Surrogate-model predictions

SrSn(010) (Cmcm) grown on Ni<sub>3</sub>P(101) (I-4) was studied in estimated r2SCAN+rVV10, where its work of separation equals 2 J/m². CaCd<sub>2</sub>As<sub>2</sub>(0001) (P-3m1) grown on Li<sub>2</sub>Te(111) (Fm-3m) was studied in estimated r2SCAN+rVV10, where its work of separation equals 0.9 J/m². Fm-3m Ir2P(111) on Pm-3n Mo3Ga(111) was studied in estimated r2SCAN+rVV10, where its work of separation equals 5.1 J/m². Within estimated r2SCAN+rVV10, V<sub>5</sub>Si<sub>3</sub>(101) (I4/mcm) grown on SrSn(010) (Cmcm) is found to have a work of separation of 1.9 J/m².